Estimates for ideal, clean interfaces

{"compound": "NbRu (101) on Mo₃Si (100)", "method": "estimated r2SCAN+rVV10", "work per unit area to separate the interface into two free surfaces [J/m^2]": 4.5}
{"compound": "ZnSe (100) on CdF₂ (110)", "method": "estimated r2SCAN+rVV10", "work per unit area to separate the interface into two free surfaces [J/m^2]": 0.96}
{"compound": "NdGa₂ (101̄2) on rhombohedral MoS₂ (0001)", "method": "estimated r2SCAN+rVV10", "remark": "this method failed a lab check: work of separation", "work per unit area to separate the interface into two free surfaces [J/m^2]": 0.99}
{"compound": "Pr (0001) on Nb₃Sn (111)", "method": "estimated r2SCAN+rVV10", "work per unit area to separate the interface into two free surfaces [J/m^2]": 2.7}
{"compound": "V (110) on MnO (100)", "method": "estimated r2SCAN+rVV10", "remark": "this method failed a lab check: work of separation", "work per unit area to separate the interface into two free surfaces [J/m^2]": 2.47}
{"compound": "P6/mmm ScB2(11-20) on Cmcm DyCl3(010)", "method": "estimated r2SCAN+rVV10", "remark": "this method failed a lab check: work of separation", "work per unit area to separate the interface into two free surfaces [J/m^2]": 0.81}
{"compound": "Al₃Sc (111) on a CrB-type TaB (111) substrate", "method": "estimated r2SCAN+rVV10", "remark": "this method has passed no lab check, and failed one on pairs that react", "reversible work per unit area to separate the interface into two free surfaces [J/m^2]": 3.29}
{"compound": "Pt₃Si (111̄) on LaSn₃ (110)", "method": "estimated r2SCAN+rVV10", "work per unit area to separate the interface into two free surfaces [J/m^2]": 2.51}
{"compound": "Cu₃Sn (001) on Ga₂Te₅ (121)", "method": "estimated r2SCAN+rVV10", "remark": "this method failed a lab check: work of separation", "work per unit area to separate the interface into two free surfaces [J/m^2]": 0.86}
{"compound": "Cu (111) on CaMoO₄ (001)", "method": "estimated r2SCAN+rVV10", "remark": "this method failed a lab check: work of separation", "work per unit area to separate the interface into two free surfaces [J/m^2]": 0.62}
{"compound": "BaGeO₃ (001) on CaCrO₄ (101)", "method": "estimated r2SCAN+rVV10", "work per unit area to separate the interface into two free surfaces [J/m^2]": 0.9}
{"compound": "Ta₂C (011̄1) on Be (101̄1)", "method": "estimated r2SCAN+rVV10", "work per unit area to separate the interface into two free surfaces [J/m^2]": 3.64}
{"compound": "SrCaGe (100) on Ca₄Sb₂O (001)", "method": "estimated r2SCAN+rVV10", "work per unit area to separate the interface into two free surfaces [J/m^2]": 0.84}
{"compound": "Au (100) on NdGa₂ (101̄2)", "method": "estimated r2SCAN+rVV10", "work per unit area to separate the interface into two free surfaces [J/m^2]": 2.76}
{"compound": "TaSe₃ (101̄) on CoGe (100)", "method": "estimated r2SCAN+rVV10", "work per unit area to separate the interface into two free surfaces [J/m^2]": 0.58}
{"compound": "Pb (111) on a Ti-terminated aluminium diboride-type TiB₂ (0001) substrate", "method": "estimated r2SCAN+rVV10", "remark": "this method has passed no lab check, and failed one on pairs that react", "reversible work per unit area to separate the interface into two free surfaces [J/m^2]": 2.92}
{"compound": "WB₂ (0001) on WP₂ (010)", "method": "estimated r2SCAN+rVV10", "work per unit area to separate the interface into two free surfaces [J/m^2]": 3.74}
{"compound": "NaBr (100) on PbTe (100)", "method": "estimated r2SCAN+rVV10", "work per unit area to separate the interface into two free surfaces [J/m^2]": 0.24}
{"compound": "NiAl (110) on In (101)", "method": "estimated r2SCAN+rVV10", "work per unit area to separate the interface into two free surfaces [J/m^2]": 1.79}
{"compound": "HfW₂ (111) on InSe (0001) [P6̄m2]", "method": "estimated r2SCAN+rVV10", "remark": "this method failed a lab check: work of separation", "work per unit area to separate the interface into two free surfaces [J/m^2]": 2.3}
{"compound": "SrGeTeO₆ (112̄0) on BaAl₂O₄ (0001)", "method": "estimated r2SCAN+rVV10", "work per unit area to separate the interface into two free surfaces [J/m^2]": 2.11}
{"compound": "NaHF₂ (112̄0) on Tm₂O₃ (110)", "method": "estimated r2SCAN+rVV10", "work per unit area to separate the interface into two free surfaces [J/m^2]": 1.28}
{"compound": "Sr(111) on TaN-ended TaN(11−21) (ε-TaN structure)", "method": "estimated r2SCAN+rVV10", "remark": "this method has passed no lab check, and failed one on pairs that react", "reversible work per unit area to separate the interface into two free surfaces [J/m^2]": 1.96}
{"compound": "TeO₂ (110) on BaCl₂ (001)", "method": "estimated r2SCAN+rVV10", "work per unit area to separate the interface into two free surfaces [J/m^2]": 0.55}